ML estimates for materials that may not exist (not calculations):

ZnCd₂S₃ [Imm2, #44]; an ML model of an optimally tuned hybrid with spin-orbit coupling; predicted band gap Eg: 2.85 eV
CsGeBr₃ [R3m, #160], (11-20) slab, from the bulk band edges; ML-r²SCAN+rVV10; valence band maximum below the vacuum level: 4.91 eV
RhSrGe [P-62m, #189], (10-10) slab; ML-DFT (r2SCAN); surface energy per unit area: 0.86 J m-2
OsO₂ on InP(110); ML-DFT (r2SCAN); interface energy: -2.03 J m-2
Ba₃SnP₃Pb₂ [Pm, #6], (101) slab; ML-r²SCAN+rVV10; WF: 3.07 eV
a-Ta₂O₅–B₂O₃ (64 mol% Ta₂O₅, 36 mol% B₂O₃); ML-r²SCAN+rVV10 (remark: a learned potential made the glass); dens.: 5.96 g/cm3
Nb₄N₃ [I4/mmm, #139], (100) slab; ML-RPBE; carbon adsorption energy calculated with the RPBE functional: 0.68 eV
GaTm₂Sb [P2₁/m, #11], (20-1) slab; ML-RPBE; oxygen adsorption energy calculated with the RPBE functional: -1.80 eV
amorphous Zn62Ge15Al12W11 oxide; ML-r²SCAN+rVV10 (remark: a learned potential made the glass); dens.: 5.38 g/cm3
amorphous Ni65Nb19La16 oxide; ML-r²SCAN with HSE06's shift (remark: a learned potential made the glass; this method failed a lab check); predicted Tauc bandgap Eg: 4.13 eV
Fe(100)/1L-SnO contact; ML-r²SCAN+rVV10 with HSE06 band edges (remark: this method failed a lab check); barrier height ΦBn: 1.83 eV
Ta₂O₅ [C2/c, #15]; ML-r²SCANh (remark: without LO-TO splitting); maximum zone-center phonon frequency (no LO-TO splitting): 965 cm^-1